Machine-learning estimates, not calculations

Q: What does ML-estimated r2SCAN+rVV10 give for a NbSe2(0001) (P63/mmc)/TiH2(112) (I4/mmm) stack?
A: The work of separation is 1.78 J/m².

Task: estimate the ML-estimated r2SCAN+rVV10 result for a HfTe2(0001) (P-3m1)/Hf2Ge(101) (I4/mcm) stack.
Answer: work of separation 1 J/m²

Task: estimate the ML-estimated r2SCAN+rVV10 result for a TbZn(110) (Pm-3m)/AlNbO4(001) (C2/m) stack (remark: this method failed a lab check: work of separation).
Answer: work of separation 1.34 J/m²

Task: estimate the ML-estimated r2SCAN+rVV10 result for a HoTl(110) (Pm-3m)/BaO2(001) (I4/mmm) stack (remark: this method failed a lab check: work of separation).
Answer: work of separation 3.64 J/m²

Task: estimate the ML-estimated r2SCAN+rVV10 result for R-3m PtCoO2(11-20) on Pm-3n V3Sb(100).
Answer: work of separation 4.18 J/m²

Task: estimate the ML-estimated r2SCAN+rVV10 result for F-43m BP(100) on Cmce KO(010).
Answer: work of separation 0.75 J/m²

Task: estimate the ML-estimated r2SCAN+rVV10 result for an Au(100) (Fm-3m)/AlSb(111)A (F-43m) stack (remark: this method failed a lab check: work of separation).
Answer: work of separation 1.77 J/m²

Task: estimate the ML-estimated r2SCAN+rVV10 result for an Au(100) (Fm-3m)/Bi4Se3(0001) (R-3m) stack.
Answer: work of separation 1.12 J/m²

Task: estimate the ML-estimated r2SCAN+rVV10 result for Ag(111) on YB2(10−11) (remark: this method has passed no lab check, and failed one on pairs that react).
Answer: work of separation 2 J/m²

Task: estimate the ML-estimated r2SCAN+rVV10 result for Li(110) on TiO2-terminated SrTiO3(001) (remark: this method failed a lab check: a work of adhesion's change between two substrates).
Answer: work of separation 2 J/m²

Task: estimate the ML-estimated r2SCAN+rVV10 result for R3m NiS(11-20) on Pm-3m ScAl3(111).
Answer: work of separation 2.14 J/m²

Q: What does ML-estimated r2SCAN+rVV10 give for Fm-3m LiBr(110) on Fd-3m La2Zr2O7(110)?
A: The work of separation is 0.63 J/m².

Task: estimate the ML-estimated r2SCAN+rVV10 result for a 4H SiC(10-10)/LuVO4(110) (I41/amd) stack.
Answer: work of separation 1.75 J/m²

Task: estimate the ML-estimated r2SCAN+rVV10 result for a LaYO3(110) (Pnma)/RbTmO2(0001) (R-3m) stack.
Answer: work of separation 0.58 J/m²

Task: estimate the ML-estimated r2SCAN+rVV10 result for a SnO2(100) (P42/mnm)/IrF3(01-12) (R-3c) stack.
Answer: work of separation 1.66 J/m²

Q: What does ML-estimated r2SCAN+rVV10 give for a PtCoO2(01-12) (R-3m)/ZnTe(110) (F-43m) stack (remark: this method failed a lab check: work of separation)?
A: The work of separation is 1.03 J/m².

Task: estimate the ML-estimated r2SCAN+rVV10 result for Be(0001) on diamond-structured C(001) (remark: this method failed its lab check).
Answer: work of separation 2.96 J/m²

Q: What does ML-estimated r2SCAN+rVV10 give for a TiO2(101) (P42/mnm)/Na2Se(111) (Fm-3m) stack?
A: The work of separation is 0.43 J/m².

Task: estimate the ML-estimated r2SCAN+rVV10 result for Pnma NaMgF3(001) on R3c LiTaO3(11-20).
Answer: work of separation 2.16 J/m²

Q: What does ML-estimated r2SCAN+rVV10 give for a Cr2AlC(0001) (P63/mmc)/Sb2Te2Se(0001) (R-3m) stack (remark: this method failed a lab check: work of separation)?
A: The work of separation is 1.92 J/m².

Task: estimate the ML-estimated r2SCAN+rVV10 result for an IrO2(100) (P42/mnm)/ScPdSb(110) (F-43m) stack (remark: this method failed a lab check: work of separation).
Answer: work of separation 3.28 J/m²

Task: estimate the ML-estimated r2SCAN+rVV10 result for a V5Si3(110) (I4/mcm)/Ni3P(101) (I-4) stack.
Answer: work of separation 4.15 J/m²

Task: estimate the ML-estimated r2SCAN+rVV10 result for AgMg(110) on YB-terminated YB2(11−21) (remark: this method has passed no lab check, and failed one on pairs that react).
Answer: work of separation 1.94 J/m²

Task: estimate the ML-estimated r2SCAN+rVV10 result for an Ir(110) (Fm-3m)/GdGaO3(100) (Pnma) stack (remark: this method failed a lab check: work of separation).
Answer: work of separation 2.45 J/m²

Q: What does ML-estimated r2SCAN+rVV10 give for an Yb(110) (Fm-3m)/NdMg2(110) (Fd-3m) stack?
A: The work of separation is 1.53 J/m².

Q: What does ML-estimated r2SCAN+rVV10 give for a Sr(10-11) (P63/mmc)/SrH2(011) (Pnma) stack (remark: this method failed a lab check: work of separation)?
A: The work of separation is 0.72 J/m².

Task: estimate the ML-estimated r2SCAN+rVV10 result for a Zr2Ni(211) (I4/mcm)/Sn(110) (I41/amd) stack.
Answer: work of separation 2.72 J/m²

Task: estimate the ML-estimated r2SCAN+rVV10 result for a Ni2Si(100) (Pnma)/Si(111) (Fd-3m) stack (remark: this method failed a lab check: work of separation).
Answer: work of separation 3.98 J/m²

Task: estimate the ML-estimated r2SCAN+rVV10 result for a Mo3B2(100) (P4/mbm)/TlF3(010) (Pnma) stack (remark: this method failed a lab check: work of separation).
Answer: work of separation 4.71 J/m²

Q: What does ML-estimated r2SCAN+rVV10 give for a SiO2(01-11) (P3221)/Mg2Sn(111) (Fm-3m) stack?
A: The work of separation is 1.25 J/m².

Task: estimate the ML-estimated r2SCAN+rVV10 result for a MnGa(001) (P4/mmm)/NaBr(100) (Fm-3m) stack (remark: this method failed a lab check: work of separation).
Answer: work of separation 0.37 J/m²

Q: What does ML-estimated r2SCAN+rVV10 give for Pm-3m SrMg(100) on I4/mmm In(001)?
A: The work of separation is 1.55 J/m².